Approximate values from a learned model for materials that may not exist (not first-principles results).

Compound  Space group  Functional  Electronic permittivity by r2SCAN
rhombohedral Lu6MoO12  R-3, rhombohedral  ML-DFT-r2SCAN  4.69